Machine-learning estimates (not first-principles results)

ML-r2SCAN gives amorphous Al85Hf15 oxynitride with 5% N (remark: a learned potential made the glass) a total dielectric constant (electronic + ionic) of 10.3.
ML-r2SCANh gives KN3 (space group R-3m) an ε(0) of 4.69.
ML-r2SCAN+D3 predicts that Ge15Sb41Te19Se25 glass (remark: a learned potential made the glass) has a formation energy per atom of -0.03 eV/atom.
ML-r2SCAN gives Pb3Ta on amorphous HfO2 (remark: a learned potential made the glass) an unrelaxed work of separation of 0.33 J/m2.